Task: estimate the ML-DFT-HSE06 result for monoclinic Sr2SiO4 (distrontium silicate) (P21/m, No. 11).
Answer: electronic permittivity 2.79

Q: What does ML-DFT-r2SCAN give for Y2VO4(AsO4) (I-4m2)?
A: The electronic permittivity is 3.66.